Output of a DFT surrogate for possibly hypothetical materials (not simulated directly):

Y5Al [P-62m] / ML-r2SCAN meta-GGA / resistivity times mean free path: 33.1 ×10⁻¹⁶ Ω m²
BiMg6Se5 [C2/m] / ML-r2SCAN+rVV10 / resistivity times mean free path: 47.2 ×10⁻¹⁶ Ω m²
Cu12Dy2Si5 [R-3m] / ML-r2SCAN meta-GGA / resistivity times mean free path: 21.0 ×10⁻¹⁶ Ω m²
ordered LaRh2As0.5Sb1.5 [P-4m2] / ML-r2SCAN meta-GGA / resistivity times mean free path: 19.5 ×10⁻¹⁶ Ω m²
AlPdSe2 [R-3m] / ML-r2SCAN meta-GGA / resistivity times mean free path: 20.1 ×10⁻¹⁶ Ω m²
Co3Ni4 [I4/mmm] / ML-r2SCAN meta-GGA / resistivity times mean free path: 6.44 ×10⁻¹⁶ Ω m²
Co7Ni2Ir [C2/m] / ML-r2SCAN meta-GGA / resistivity times mean free path: 8.6 ×10⁻¹⁶ Ω m²
CoGeIrNb [F-43m] / ML-r2SCAN meta-GGA / resistivity times mean free path: 45.0 ×10⁻¹⁶ Ω m²
FePPd [F-43m] / ML-r2SCAN meta-GGA / resistivity times mean free path: 21.3 ×10⁻¹⁶ Ω m²
Y3La3Cu2Au [P-62m] / ML-r2SCAN meta-GGA / resistivity times mean free path: 23.6 ×10⁻¹⁶ Ω m²
B2Ni3Ti [P31m] / ML-r2SCAN meta-GGA / resistivity times mean free path: 13.0 ×10⁻¹⁶ Ω m²
AuNbZnZr2 [P4/mmm] / ML-r2SCAN meta-GGA / resistivity times mean free path: 12.6 ×10⁻¹⁶ Ω m²
Ta2Ti3V [P31m] / ML-r2SCAN meta-GGA / resistivity times mean free path: 17.6 ×10⁻¹⁶ Ω m²
Fe2Si2Y [P4/mbm] / ML-r2SCAN meta-GGA / resistivity times mean free path: 22.6 ×10⁻¹⁶ Ω m²
AgRh3 [I4/mmm] / ML-r2SCAN meta-GGA / resistivity times mean free path: 7.8 ×10⁻¹⁶ Ω m²
AlBa2Si [P4/mmm] / ML-r2SCAN meta-GGA / resistivity times mean free path: 39.5 ×10⁻¹⁶ Ω m²
Pd3Au2Bi [Cmmm] / ML-r2SCAN meta-GGA / resistivity times mean free path: 15.5 ×10⁻¹⁶ Ω m²
La2Ni5Mg5 [Pmmm] / ML-r2SCAN meta-GGA / resistivity times mean free path: 15.8 ×10⁻¹⁶ Ω m²
Ba3Ge2Os2 [Immm] / ML-r2SCAN meta-GGA / resistivity times mean free path: 32.4 ×10⁻¹⁶ Ω m²
As3Au2La2 [C2/m] / ML-r2SCAN meta-GGA / resistivity times mean free path: 458 ×10⁻¹⁶ Ω m²
Mn2InNiPt12 [P4/mmm] / ML-r2SCAN meta-GGA / resistivity times mean free path: 9.6 ×10⁻¹⁶ Ω m²
Au2Mn2Te [P4/nmm] / ML-r2SCAN+rVV10 / resistivity times mean free path: 31.7 ×10⁻¹⁶ Ω m²
C12Tb5Tm8 [C2/m] / ML-r2SCAN meta-GGA / resistivity times mean free path: 42.0 ×10⁻¹⁶ Ω m²
AgMnPt2 [P4/mmm] / ML-r2SCAN meta-GGA / resistivity times mean free path: 12.1 ×10⁻¹⁶ Ω m²
Mg15Ga [P-6m2] / ML-r2SCAN meta-GGA / resistivity times mean free path: 14.5 ×10⁻¹⁶ Ω m²
Mg4SbY15 [P4/mmm] / ML-r2SCAN meta-GGA / resistivity times mean free path: 36.2 ×10⁻¹⁶ Ω m²
GeHoMn [Pnma] / ML-r2SCAN meta-GGA / resistivity times mean free path: 32.4 ×10⁻¹⁶ Ω m²
TiNi2Au [P4/mmm] / ML-r2SCAN meta-GGA / resistivity times mean free path: 13.0 ×10⁻¹⁶ Ω m²
AlRhTiTl [P4mm] / ML-r2SCAN meta-GGA / resistivity times mean free path: 15.5 ×10⁻¹⁶ Ω m²
MnCuAl2 [Pm-3m] / ML-r2SCAN meta-GGA / resistivity times mean free path: 12.1 ×10⁻¹⁶ Ω m²
O10Pb4RhTi10 [R3] / ML-r2SCAN meta-GGA / resistivity times mean free path: 36.5 ×10⁻¹⁶ Ω m²
AgNi4Zn5 [P4/mmm] / ML-r2SCAN meta-GGA / resistivity times mean free path: 10.4 ×10⁻¹⁶ Ω m²